Values estimated by a neural network for materials that may not exist.

## Zr4Sb2AsP (space group P-3m1, no. 164)
ML-r²SCAN results
elastic stiffness C12: 74 GPa